Surrogate-model predictions

compound; method; remark; result
Co(10-11) [P63/mmc]/NbPd3(001) [I4/mmm] junction; ML-r²SCAN+rVV10; -; interface separation energy 4.73 J/m2
Pt2Ge(10-10) [P-62m]/NbRu(101) [P4/mmm] junction; ML-r²SCAN+rVV10; -; interface separation energy 4.25 J/m2
MnTe(0001) [P63/mmc]/SrS(100) [Fm-3m] junction; ML-r²SCAN+rVV10; -; interface separation energy 0.31 J/m2
BaPd(010) [Cmcm]/LuMg(111) [Pm-3m] junction; ML-r²SCAN+rVV10; -; interface separation energy 1.56 J/m2
V3S(110) [I-42m]/Ti4O5(001) [I4/m] junction; ML-r²SCAN+rVV10; -; interface separation energy 2.36 J/m2
TaSi2(0001) [P6422]/ZrW2(111) [Fd-3m] junction; ML-r²SCAN+rVV10; -; interface separation energy 5.26 J/m2
Ir4Si5(100) [P21/m]/NbN(100) [Fm-3m] junction; ML-r²SCAN+rVV10; -; interface separation energy 2.2 J/m2
Co(0001) [P63/mmc]/Nb3S4(11-20) [P63/m] junction; ML-r²SCAN+rVV10; -; interface separation energy 1.94 J/m2
Zr(0001) [P63/mmc]/BaMoO4(001) [I41/a] junction; ML-r²SCAN+rVV10; this method failed a lab check: work of separation; interface separation energy 2.49 J/m2
R-3c Al6Ge5(10-11) on I4/mcm Ba3SiO5(110); ML-r²SCAN+rVV10; -; interface separation energy 1.88 J/m2
LaPt2(110) [Fd-3m]/TaSi2(10-10) [P6422] junction; ML-r²SCAN+rVV10; -; interface separation energy 2.89 J/m2
KMgF3(100) [Pm-3m]/Rb3AuO(100) [Pm-3m] junction; ML-r²SCAN+rVV10; -; interface separation energy 0.34 J/m2
Gd3BiO3(001) [C2/m]/Au2O3(100) [Fdd2] junction; ML-r²SCAN+rVV10; -; interface separation energy 4.52 J/m2
Al(111) on SrHfO3(001) (orthorhombic perovskite structure); ML-r²SCAN+rVV10; this method failed a lab check: a work of adhesion's change between two substrates; work of interfacial separation per unit area 1.2 J/m2
Cu3TaSe4(100) [P-43m]/PtS(101) [P42/mmc] junction; ML-r²SCAN+rVV10; -; interface separation energy 0.57 J/m2
SrHg(100) [Pm-3m]/YSi2(103) [I41/amd] junction; ML-r²SCAN+rVV10; -; interface separation energy 1.47 J/m2
Al(110) [Fm-3m]/Si(100) [Fd-3m] junction; ML-r²SCAN+rVV10; this method failed a lab check: work of separation; interface separation energy 1.92 J/m2
C(0001) (graphite type) with an Os(0001) overlayer; ML-r²SCAN+rVV10; this method failed its lab check; work of interfacial separation per unit area 0.59 J/m2
NdMg2(100) [Fd-3m]/WTe2(001) [Pmn21] junction; ML-r²SCAN+rVV10; -; interface separation energy 1.17 J/m2
Cmcm Zr3AlN(021) on P63/mmc Ho(10-10); ML-r²SCAN+rVV10; -; interface separation energy 3.14 J/m2
Gd3NbO7(010) [Cmcm]/Sc4C3(100) [I-43d] junction; ML-r²SCAN+rVV10; -; interface separation energy 2.27 J/m2
Si-terminated A15-type V3Si(111) with a Pd(001) overlayer; ML-r²SCAN+rVV10; this method has passed no lab check, and failed one on pairs that react; work of interfacial separation per unit area 4.63 J/m2
WC(10-10) [P-6m2]/SrRuO3(010) [Pnma] junction; ML-r²SCAN+rVV10; -; interface separation energy 2.52 J/m2
TiN(001) on CaTiO3(001) (orthorhombic perovskite structure); ML-r²SCAN+rVV10; this method failed a lab check: a work of adhesion's change between two substrates; work of interfacial separation per unit area 1.35 J/m2